Calculated results with some random noise added

Q: What does approximate HSE06 give for C on O's site next to Ca on Hf's site in baddeleyite-type HfO2 (remark: the host may rearrange around C_O–Ca_Hf(+4))?
A: The ε(+4/+2) referenced to the valence band edge is 2.12 eV.

Q: What does approximate HSE06 give for Ca on Al's site next to a vacancy of O in α-Al2O3 [R-3c]?
A: The +2/+1 thermodynamic level (from VBM) is -0.13 eV.

Task: estimate the approximate HSE06 result for Sc on Ga's site next to a vacancy of N in wurtzite GaN [P63mc].
Answer: +1/0 level, VBM-referenced 1.97 eV

Task: estimate the approximate HSE06 result for the Si_Zr-Ti_Zr complex in m-ZrO2 (remark: the host may rearrange around Si_Zr–Ti_Zr(+2)).
Answer: ε(+2/+1) − E_V 0.28 eV

Q: What does approximate HSE06 give for the O_N-V_Al complex in wurtzite AlN?
A: The ε(0/-1) above the valence band maximum is 2.24 eV.

Task: estimate the approximate HSE06 result for the nearest-neighbour pair of Ga substituting for Si and a single Ga atom replacing Si in diamond cubic Si [Fd-3m].
Answer: location of ε(-1/-2) above the valence band edge 0.95 eV

Task: estimate the approximate HSE06 result for a complex of S at a site normally held by C and the C interstitial at nearest-neighbour separation in 4H-SiC [P63mc] (remark: S_C–C_i(0) has rearranged away from the named sites; S_C–C_i(-1) has rearranged away from the named sites).
Answer: transition level for 0/-1 relative to the VBM 3.2 eV